# Output of a DFT surrogate (not simulated directly)

Compound, Symmetry, System, Theory, Remark, Result
Ag8Cu8Zn8Sn7WS32, I-4, -, ML-r2SCAN+rVV10, -, shear modulus 21.8 GPa
non-crystalline Ga14In8Se78, -, -, ML-r2SCAN with HSE06's shift, a learned potential made the glass; this method failed a lab check, predicted Tauc gap 1.30 eV
YH2(110)/YAg(110), -, -, ML-r2SCAN+rVV10, this method failed a lab check, work of separation 1.63 J/m²
TlP4N7, Pmn2_1, "migration of the thallium vacancy, ion charge: 1, path: the easiest", ML-HSE06 on a learned potential's paths, -, migration barrier 1.54 eV
Na4AuO4, I4/m, (001)-oriented surface, ML-r2SCAN, -, surface energy 0.47 J/m²
CuHg2PSe4, I-4, -, ML-HSE06, -, predicted band gap 0.54 eV
BaP10, Cmc2_1, oxygen dopant on a phosphorus site, ML-r2SCAN with HSE06 band edges, further charges may be stable, transition level above valence band (0/-1) 1.14 eV
amorphous Al79Sb21 oxynitride with 24% N, -, -, ML-r2SCAN, a learned potential made the glass, formation energy -2.34 eV/atom
amorphous Zr53Sc37Ir10 oxide, -, -, ML-r2SCAN with HSE06's shift, a learned potential made the glass; this method failed a lab check, predicted Tauc gap 4.36 eV
Al11S16, P-4m2, -, ML-r2SCAN, -, energy of formation -1.18 eV per atom
C8H19Ru2O2PS2, P-1, -, ML-HSE06, -, predicted band gap 3.73 eV
YBiV2O8, I-4m2, -, ML-r2SCAN, without LO-TO splitting, top optical phonon 903 cm⁻¹
Hf2Si on Ga2AsP(001), -, -, ML-r2SCAN with HSE06 band edges, this method failed a lab check, electron barrier 0.92 eV
amorphous Y45Ta40La15 oxide, -, -, ML-r2SCAN+rVV10, a learned potential made the glass, formation energy -3.55 eV/atom
C9H6INO, P-1, -, ML-r2SCAN+rVV10, -, mean electron mass 5.1 electron masses
CsSc3B3(NO2)F20, P-1, -, ML-r2SCAN, -, energy of formation -3.22 eV per atom